Machine-learning estimates for real and hypothetical materials

1. KCaAsS4 (Pnma): ML-r2SCAN meta-GGA polaron binding energy E_pol (electron) 84 meV
2. Np3SbSe3S3 (I-4): ML-r²SCAN+rVV10 Debye-averaged speed of sound 2.40 km s⁻¹
3. Cu3AgS2 (P1): ML-r²SCAN shifted to the HSE06 gap photon energy at which the direct absorption coefficient reaches 1 μm⁻¹ 1.83 eV
4. KLiCaBr6 (P-31c): ML-r²SCAN+rVV10 shifted to the HSE06 gap ordinary refractive index at 589 nm 1.92